Estimates, from a fitted model

ML-estimated linear thermal expansivity [10⁻⁶/K]
CuGa0.59Cr0.41O2 is 6.9
ErIn1.61Ge0.39 is 15.9
Ni3N2 is 12.2
Mo0.5As0.5 (Im-3m) is 8.1
Ru2O3 (ruthenium sesquioxide) is 7.2
Mn3Zr is 14.5
Ni0.09Zn0.91Se is 8.9
MgMnGeO4 is 7.6
ZrSi0.97Ti0.03O4 is 3.5
LiBr0.99Cl0.01 is 49.3
rhombohedral CuSmPO (R-3m, No. 166) is 12.2
Hf0.17Ta0.83C0.94 is 7.1
Cr2Ti3La2Ca3O15 is 10.9
TlSb10 is 14.9
CdEuSiO4 is 8.0
Ir3B is 6.8
Gd5AgN8 is 9.6
trigonal PbSi2.4In3.6Te10 (P3221, No. 154) is 13.7
IrBiSeO6 is 8.8
Sc0.78Tm0.22Al3 is 15.6
Li2In2As2Te4Se3 is 16.1
IClO3 is 34.1
Cs2.9Na0.1Sb is 39.5
Pt6Ni14In3 is 12.3
Cr2SrS4 is 10.8
W0.3Mo0.7C is 4.5
Li0.05Co0.95O is 13.3
LaCBrO3 is 15.1
Ho2H2C is 10.1
Fe0.75Al1.25O3 is 7.6
PbP6Te10 is 17.4
Zn3.49Nd0.01Sb1.85As0.15 is 18.5